# A fitted model's guesses

ML-r2SCAN meta-GGA run on TiMoO4F2 in Pc finished: static dielectric constant = 33
ML-HSE06 hybrid DFT run on (010)-oriented CsPO3NH3 surface in P2_1/c, from the bulk band edges finished: ionization energy = 7.0 eV
ML-r2SCAN meta-GGA run on SiO2/HfO2 (amorphous, oxide dipole layer with Ac/Pb = 75/25) (remark: a learned potential made the glass; this method failed a lab check; the HfO2 is largely crystalline) finished: threshold shift = -0.76 V
ML-r2SCAN+rVV10 with HSE06 band edges run on nickel monoaluminide (110) [Pm-3m]/boron nitride (0001) [P6_3/mmc] (remark: this method failed a lab check) finished: electron barrier = 3.3 eV
ML-r2SCAN+rVV10 run on ZrPtSn in P-1 finished: mean lattice thermal conductivity with one isotope of each element at 300 K by the Boltzmann equation in r2SCAN = 10 W/(m K)
ML-r2SCAN meta-GGA run on CrO2Ga4 in I4/mmm finished: bulk modulus = 99 GPa
ML-HSE06 hybrid DFT run on Cs7TaP4 in Pmn2_1 finished: predicted band gap = 1.7 eV
ML-r2SCAN meta-GGA run on Ga3CuSnSi3 in R3 finished: formation energy = 0.1 eV/atom
ML-r2SCAN meta-GGA run on MgZnB24C4 in Imm2, temperature: 300 finished: mean lattice thermal conductivity with one isotope of each element at 300 K by the Boltzmann equation in r2SCAN = 18 W/(m K)
ML-r2SCAN meta-GGA run on LiHgZn3InS6 in P2_1/c finished: shear modulus = 23 GPa
ML-r2SCAN meta-GGA run on Mg6Al4In4Ga6O15 in Cmmm finished: shear modulus = 52 GPa
ML-r2SCAN meta-GGA run on Ru solute in hcp Co at 550 K finished: free energy of segregation to grain boundaries = -0.2 eV
ML-r2SCAN+U run on MgGa4Sc2O10 in P1 finished: hole mass = 4 m_e
ML-r2SCAN meta-GGA run on Cs2AlTi2BO8 in Pna2_1 finished: mean electron effective mass = 11 m_e
ML-r2SCAN+rVV10 with HSE06 band edges run on monolayer Bi2Se3 on MoSi2(110) (remark: this method failed a lab check) finished: electron barrier = -0.8 eV
ML-r2SCAN meta-GGA run on Nb8HgC4 in C2/m finished: phonon-limited resistivity at 300 K = 67 μΩ cm